A fitted model's guesses for real and hypothetical materials:

ML-r2SCAN+rVV10 predicts that a palladium ditelluride contact to 1L molybdenum ditelluride has a unrelaxed work of separation of 0.3 J/m².